Surrogate-model predictions

[ML-estimated r2SCAN+rVV10] Fm-3m Cu(110) on P6222 NbGe2(10-11): work of separation per unit area = 2.89 J/m^2
[ML-estimated r2SCAN+rVV10] MgB2(10-11)/monoclinic Ga2O3(100) interface (remark: this method failed a lab check: work of separation): work of separation per unit area = 1.1 J/m^2
[ML-estimated r2SCAN+rVV10] VIr3(100)/BiO2(100) interface (remark: this method failed a lab check: work of separation): work of separation per unit area = 3.95 J/m^2
[ML-estimated r2SCAN+rVV10] Y2BiO2(101)/GaAs(111)B interface (remark: this method failed a lab check: work of separation): work of separation per unit area = 1.42 J/m^2